Approximate values from a learned model for possibly hypothetical materials.

orthorhombic lanthanum copper nitride La₃CuN in #62, interstitial nitrogen diffusion, path: the easiest by ML-r2SCAN on a learned potential's paths -> diffusion energy barrier 0.83 eV
tetragonal Ca-Ni-Zn compound CaNi₂Zn₉ in #141, V_Ca migration, path: the easiest by ML-r2SCAN on a learned potential's paths -> diffusion energy barrier 2.01 eV
tetragonal zinc mercury oxide Zn₆Hg₃O₇ in #139, V_O migration, ion charge: -2, path: the easiest by ML-r2SCAN on a learned potential's paths -> diffusion energy barrier 1.08 eV
orthorhombic SrSc₂O₄ (strontium scandate) in #29, V_Sr migration, ion charge: 2, path: the easiest by ML-r2SCAN+U on a learned potential's paths -> diffusion energy barrier 1.15 eV
Sr2NbSb3O11 in C2, Sb migration by the vacancy mechanism, charge: 3, path: the easiest by ML-HSE06 on a learned potential's paths -> diffusion energy barrier 1.90 eV
orthorhombic strontium calcium tantalum oxide SrCaTa₂O₇ in #62, V_Ca migration, ion charge: 2, path: the easiest by ML-HSE06 on a learned potential's paths -> diffusion energy barrier 2.79 eV
orthorhombic sodium silver arsenide Na₂AgAs in #63, V_Na migration, ion charge: 2, path: the easiest by ML-r2SCAN on a learned potential's paths -> diffusion energy barrier 0.34 eV
monoclinic Ba₂Li₃Pa₂SbO₁₁ in #6, V_Ba migration, ion charge: 2, path: the easiest by ML-HSE06 on a learned potential's paths -> diffusion energy barrier 1.97 eV
hexagonal Sr₄OBr₆ in #186, interstitial strontium diffusion, ion charge: 2, path: the easiest by ML-r2SCAN+rVV10 on a learned potential's paths -> diffusion energy barrier 1.26 eV
monoclinic CrPTeS₃ in #12, interstitial phosphorus diffusion, ion charge: 2, path: the easiest by ML-r2SCAN+rVV10 on a learned potential's paths -> diffusion energy barrier 0.81 eV
orthorhombic Ag₂HgSI₂ in #36, V_S migration, ion charge: 1, path: the easiest by ML-HSE06 on a learned potential's paths -> diffusion energy barrier 0.70 eV
rhombohedral bismuth scandium sulfide BiScS₃ in #161, V_S migration, ion charge: -2, path: the easiest by ML-HSE06 on a learned potential's paths -> diffusion energy barrier 0.57 eV